None of the values below was calculated or measured; each is a machine-learned estimate of what the named method would yield. Some random noise has been added.

The short answer is that the ML-HSE06 Eb (positive if bound) for neutral pair from neutral constituents for Sb on Se's site next to Sn on Zn's site in zinc-blende ZnSe (F-43m) is 3.14 eV.
When a S–Si defect pair (S_As–Si_As) in gallium(III) arsenide is treated with ML-HSE06, the complex binding energy (neutral defects, energy released on pairing) is about 1.3 eV.
Our ML-HSE06 estimate of the association energy for neutral defects (positive = bound) for a defect pair of a Cu interstitial defect and a substitutional In impurity at the Mo site in 2H-molybdenum disulfide (P6₃/mmc) is 1.5 eV.
In this work, the binding energy (positive if they attract) (between neutral defects) for the complex formed by a Pd substitutional on Sn and a N interstitial defect in α-SnO (No. 129) at the ML-HSE06 level is 0.36 eV.
This section concerns a complex of interstitial Hf and interstitial Sc in OZn, whose binding energy (positive if they attract) (between neutral defects) in ML-HSE06 is about -0.1 eV.
Estimated pairing energy for neutral defects (energy released on pairing) for a complex of a Ni-on-Mo substitution and interstitial Pd in 2H-molybdenum(IV) sulfide (P63/mmc) (ML-HSE06): 1.53 eV.
Turning to a selenium–silicon defect pair (SeO–SiO) in α-quartz GeO₂, the ML-HSE06 binding energy of the complex for neutral pair from neutral constituents (positive means attraction) amounts to 0.55 eV.
Entry for a S–N defect pair (S_C–N_i) in 4H-SiC (No. 186): ML-HSE06 complex binding energy (neutral defects, energy cost of separating the pair) = about 1.9 eV.
Going by ML-HSE06, the binding energy Eb for neutral pair from neutral constituents (positive = bound) for a Cl_O-Nb_Sn pair in α-stannous oxide (P4/nmm, tetragonal) should be about 0.0 eV.
When oxygen-site carbon paired with gold in an interstitial position in cuprite (red copper oxide) is treated with ML-HSE06, the association energy (neutral defects, > 0 is attractive) is about 1.4 eV.
Applied to a cadmium-on-silicon substitution next to a tantalum-on-silicon substitution (Cd$_{\mathrm{Si}}$–Ta$_{\mathrm{Si}}$) in β-Si$_{3}$N$_{4}$ (P6$_{3}$/m), ML-HSE06 gives the binding energy E$_{b}$ (neutral defects, isolated defects minus complex) as 4.2 eV.
The defect-pair binding energy obtained with ML-HSE06 for monolayer WS$_{2}$ with an added Fe atom on top of the layer sitting right next to the Ru adatom (remark: all defects neutral) is 2.27 eV.
Next is a complex of substitutional arsenic on the oxygen site and a missing oxygen atom in cubic yttrium sesquioxide (Ia3̄), where ML-HSE06 puts the pair binding energy (neutral defects, positive means attraction) at about 5.0 eV.
For Cl at an interstitial site neighboring Co at the B position (Cl_i–Co_B) in cubic boron arsenide (#216), ML-HSE06 gives the binding energy of the complex for neutral defects (energy cost of separating the pair) as about 2.39 eV.
The predicted Eb (isolated defects minus complex) for neutral defects for the complex formed by W at an interstitial site and a N-on-O substitution in cubic O3Sc2, using ML-HSE06, is 4.58 eV.
In this work, the pairing energy (neutral pair from neutral constituents, energy cost of separating the pair) for $\mathrm{W_{i}}$-$\mathrm{P_{Ga}}$ in CuAu-I ordered In$_{0.5}$Ga$_{0.5}$As (P$\bar{4}$m2, ordered alloy) at the ML-HSE06 level is 2.10 eV.
